Q: What does ML-r2SCAN give for CeNa2F6 (P321, #150)?
A: The m_h* is 11 m_0.

Q: What does ML-r²SCAN+rVV10 give for PdLa6Cl11 (P1, #1)?
A: The m_h* is 4 m_0.